Machine-learning estimates, not calculations

We ran estimated r²SCAN+rVV10 on BiCuS2 (001) deposited on BiS2 (10-1) and found that its W_sep is 0.6 J/m².

We ran estimated r²SCAN+rVV10 on CuAu(101) on LiGaO2(010) (β-NaFeO2 structure) (remark: this method failed a lab check: a work of adhesion's change between two substrates) and found that its W_sep is 1.14 J/m².

When LaRu2 (111) deposited on Co2B (110) is calculated with estimated r²SCAN+rVV10, the W_sep is 3.71 J/m².

When NbRu (111) deposited on MoN (10-11) is calculated with estimated r²SCAN+rVV10, the W_sep is 4.01 J/m².

When Sn (101) deposited on ZnF2 (100) is calculated with estimated r²SCAN+rVV10 (remark: this method failed a lab check: work of separation), the W_sep is 0.42 J/m².

When PtO2 (110) deposited on cubic ZnS (110) is calculated with estimated r²SCAN+rVV10, the W_sep is 1.33 J/m².

When Sn-terminated orthorhombic perovskite-structured SrSnO3 (010) with an AgMg (110) overlayer is calculated with estimated r²SCAN+rVV10 (remark: this method failed a lab check: a work of adhesion's change between two substrates), the W_sep is 2.11 J/m².

We ran estimated r²SCAN+rVV10 on P-4m2 AlInP2(100) [zincblende (110)] on R-3m SrCN2(11-20) and found that its W_sep is 1.1 J/m².

When Fm-3m RbCl(100) on I4/mmm Ba4As2O(001) is calculated with estimated r²SCAN+rVV10, the W_sep is 0.34 J/m².

We ran estimated r²SCAN+rVV10 on P63/mmc Sr(0001) on Fm-3m CoSi2(110) and found that its W_sep is 2.34 J/m².

We ran estimated r²SCAN+rVV10 on Ta3B2 (110) deposited on Gd2BiO2 (103) and found that its W_sep is 2.69 J/m².

We ran estimated r²SCAN+rVV10 on R-3m Ca2Pt3O8(0001) on R-3m RbDyO2(0001) and found that its W_sep is 1.01 J/m².